Predictions of a model fitted to DFT for real and hypothetical materials (not calculations).

## lithium(110)/tungsten disilicide (110) (molybdenum disilicide structure)
ML-r2SCAN+rVV10 results
remark: this method failed a lab check
work of separation: 2.17 J/m²

## P63mc BeO(10-10) on P63/m Ca5P3O12F(0001)
ML-r2SCAN+rVV10 with HSE06 band edges results
valence offset (film less substrate): 0.14 eV

## amorphous Ti79Ta17Pb4 oxide
ML-r2SCAN+rVV10 results
remark: a learned potential made the glass
Young's modulus: 111 GPa

## tetragonal CoGeN₂ (I4̄2d, No. 122), Ge and Co on each other's sites, charge: 0
ML-DFT-r2SCAN results
energy to exchange two nearby atoms: 2.41 eV